Machine-learning estimates, not calculations

[surrogate HSE06] SiC (F-43m), vanadium migration by the interstitial mechanism, 3C, charge +3: migration barrier = 3.06 eV
[ML-predicted HSE06] monoclinic HfO2 (P21/c, no. 14), (Li_Hf–N_i) defect complex (remark: shallow levels aren't counted): ε(-6/-4) − E_v = 4.31 eV